## amorphous Zn47In30Fe23 oxide
ML-r2SCAN+rVV10 results
remark: a learned potential made the glass
E: 99 GPa

## monoclinic MnCuS4 [P2/m]
ML-r2SCAN+rVV10, from the Fermi surface results
average unscreened plasma frequency: 2.28 eV

## Ruddlesden–Popper NaPrTiO4(001) surface, from the bulk band edges
ML-HSE results
remark: 4f levels left out
ionization potential: 5.90 eV

## Ag [P63/mmc], dilute Pd solute
ML-r²SCAN results
solution energy relative to the elemental solute: -0.14 eV

## crystalline W3Ir gate on amorphous ZrO2, with 4.5 interfacial O atoms per nm²
ML-r²SCAN results
remark: a learned potential made the glass; this method failed a lab check
gate electrode EWF: 4.46 eV

## orthorhombic CaSc2S4 [Pnma], S vacancy
ML-HSE results
remark: further charges may be stable
transition level ε(+1/0) measured from the VBM: 2.22 eV

## amorphous Hf58Ti24Si10Fe8 oxide
ML-r2SCAN with HSE06's shift results
remark: a learned potential made the glass; this method failed a lab check
estimated optical gap E_opt from Tauc extrapolation: 4.28 eV

## tetragonal Sr3CaON2 [P4/mmm]
ML-HSE results
electronic part of the relative permittivity (εel): 5.04

## monoclinic Na2YErGe2S8 [C2/m]
ML-HSE results
remark: 4f levels left out
estimated band gap: 3.19 eV

## rhombohedral RbDyTe2 [R-3m]
ML-optB86b-vdW results
remark: 4f levels left out
estimated band gap: 1.22 eV

## ML SnS2 contacted by Al(110)
ML-r2SCAN+rVV10 results
energy per unit area to separate the interface into unrelaxed slabs: 7.56 J/m^2

## ZnAlSi2 [Cmc21]
ML-r²SCAN results
E_form: 0.10 eV per atom

## rhombohedral Mg12AlAu6O2 [R-3m]
ML-r²SCAN results
plasma frequency: 4.35 eV

## Al0.5Ga0.5Sb/In0.125Ga0.875Sb on InP(001)
ML-HSE06+SOC results
remark: this method failed a lab check
conduction band offset Ec(second layer) − Ec(first layer): -0.12 eV

## orthorhombic ordered BaTe0.75Se0.25 [Cmmm]
ML-r2SCAN+rVV10 results
hole mass: 0.72 m_e

## interface of BaZrO3 with BaTiO3, pseudomorphic on SrZr0.75Sn0.25O3(001)
an ML model of a dielectric-dependent hybrid+SOC results
remark: this method failed a lab check
valence band offset Ev(first layer) − Ev(second layer): -0.77 eV